# ML estimates for real and hypothetical materials (not simulated directly)

compound  space group  functional  result
Sc$_{2}$TiSiO$_{8}$  I4$_{1}$md, no. 109  ML-r²SCAN+U shifted to the HSE06 gap  lowest photon energy with direct absorption coefficient α$_{dir}$ ≥ 1 μm⁻¹ 3.7 eV
Fe3WO6  R-3  ML-r²SCAN+U and HSE06  band center of the strongest IR absorption 451 cm⁻¹